Machine-learning estimates, not calculations

Crystal  Functional  Remark  Result
Nb(110) grown on SrPd2(110)  ML-predicted r2SCAN+rVV10  -  interface separation energy 3.24 J m-2
Na(110) deposited on ReB2(10−10) (rhenium diboride structure)  ML-predicted r2SCAN+rVV10  this method has passed no lab check, and failed one on pairs that react  work of interfacial separation per unit area 1.99 J m-2